Values estimated by a neural network for materials that may not exist (not calculations)

melt-quenched amorphous arsenic-sulfur (45 at.% As and 55 at.% S) was studied in an ML model of a learned potential, where its dens. equals 3.08 g cm⁻³.

a KTaxNb1−xO3 (x = 0.5)/SrxCa1−xSnO3 (x = 0.5) heterostructure (substrate: AgTaO3(001)) was studied in an ML model of a dielectric-dependent hybrid + SOC (remark: this method failed a lab check), where its hole barrier from KTa0.5Nb0.5O3 into Sr0.5Ca0.5SnO3 equals 0.58 eV.